Estimates, from a fitted model

Columns: ML-estimated fundamental band gap [eV]; ML-estimated Debye temperature [K]; ML-estimated thermal conductivity [W/(m K)]; ML-estimated bulk modulus B [GPa]
AlO: 3.61 656 22.5 130
CsDyZnS2.85Se0.15: 3.09 219 1.06 33
Rb4TbSbCl12: 3.41 154 0.54 13
KCaLiB4H16: 7.26 388 2.64 18
Tl2PdBr3.29Cl0.71: 1.50 111 0.53 15
K2SbAgO4: 2.62 271 1.56 51
Cs2Mg4Te4Se: 3.05 162 0.86 22
Zn0.097Hg0.873S2: 1.98 184 1.00 40